Surrogate-model predictions

We ran estimated HSE on the (N(O)–Na(i)) defect complex in theta-Al2O3 (C2/m, monoclinic) and found that its E_b (energy released on pairing) for (N(O)–Na(i))^{••} formed from N(O)^{•} + Na(i)^{•} is -0.53 eV.
When As on C's site next to Ru on Si's site in 4H-SiC (P63mc) is calculated with estimated HSE, the E_b (energy released on pairing) for Fermi energy at the valence band edge is -0.55 eV.
We ran ML-predicted HSE on the (Cl(O)–Mn(i)) defect complex in monoclinic ZrO2 (P21/c, monoclinic) and found that its E_b (energy released on pairing) for (Cl(O)–Mn(i))^{•••••} formed from Cl(O)^{•} + Mn(i)^{••••} is -0.56 eV.
We ran ML-predicted HSE on the (Lu(Hf)–N(i)) defect complex in monoclinic HfO2 and found that its E_b (energy released on pairing) for (Lu(Hf)–N(i))^{×} formed from Lu(Hf)′ + N(i)^{•} is 0.55 eV.
We ran ML-estimated HSE on the (Ga(Si)–I(O)) defect complex in alpha-quartz SiO2 (P3221, trigonal) and found that its E_b (energy released on pairing) for neutral defects is 6.6 eV.
When the (As(Ga)–F(i)) defect complex in wurtzite GaN (P63mc, hexagonal) is calculated with ML-estimated HSE, the E_b (energy released on pairing) for neutral defects is 2.55 eV.
When the (v(N)–Li(i)) defect complex in wurtzite AlN is calculated with ML-estimated HSE, the E_b (energy released on pairing) for (v(N)–Li(i))^{•} formed from v(N)^{×} + Li(i)^{•} is 0.89 eV.